ScZr7C8 in Fm-3m by ML-r2SCAN → imaginary dielectric function ε_2 (interband only) at 1.25 eV 19
La2MgIn4Ga3 in P-4m2 by ML-r2SCAN → imaginary dielectric function ε_2 (interband only) at 1.25 eV 36
Ba2NiAs2 in C2/m by ML-r2SCAN → imaginary dielectric function ε_2 (interband only) at 1.25 eV 10
RhPdSn6 in P42/mcm by ML-r2SCAN → imaginary dielectric function ε_2 (interband only) at 1.25 eV 45
MgCd3Ag2PdPt3 in P-6m2 by ML-r2SCAN → imaginary dielectric function ε_2 (interband only) at 1.25 eV 18
TaMo7 in Cmmm by ML-r2SCAN → imaginary dielectric function ε_2 (interband only) at 1.25 eV 31
Ag2SnSb in C2/m by ML-r2SCAN → imaginary dielectric function ε_2 (interband only) at 1.25 eV 32
WMo2GaB3 in Cmcm by ML-r2SCAN → imaginary dielectric function ε_2 (interband only) at 1.25 eV 33
BaLa7Si8Ni4 in C2/m by ML-r2SCAN → imaginary dielectric function ε_2 (interband only) at 1.25 eV 22
Ba2AgZn3Cd4 in P-4m2 by ML-r2SCAN → imaginary dielectric function ε_2 (interband only) at 1.25 eV 27
Mg2AuGa3 in P3m1 by ML-r2SCAN → imaginary dielectric function ε_2 (interband only) at 1.25 eV 24
Ca3Au8Si3 in C2/m by ML-r2SCAN → imaginary dielectric function ε_2 (interband only) at 1.25 eV 30
Cu2MnPO4 in P-3m1 by ML-r2SCAN+U → imaginary dielectric function ε_2 (interband only) at 1.25 eV 2.0
PdGaSb in F-43m by ML-r2SCAN → imaginary dielectric function ε_2 (interband only) at 1.25 eV 16
Ca2SnZn2 in C2/m by ML-r2SCAN → imaginary dielectric function ε_2 (interband only) at 1.25 eV 22
Ca8Ag3Ge4Au in P63mc by ML-r2SCAN → imaginary dielectric function ε_2 (interband only) at 1.25 eV 18